These calculated values have been blurred a little, so none is exact

Within approximate HSE06, the Cu_i defect and the In_Hf substitutional defect side by side in baddeleyite-type HfO2 (remark: the host may rearrange around In_Hf–Cu_i(-2); the host may rearrange around In_Hf–Cu_i(-3); some electrons of In_Hf–Cu_i(-3) may be the host's own; a lower state of In_Hf–Cu_i(-3) may be missing) is found to have a transition level above valence band (-2/-3) of 5.37 eV.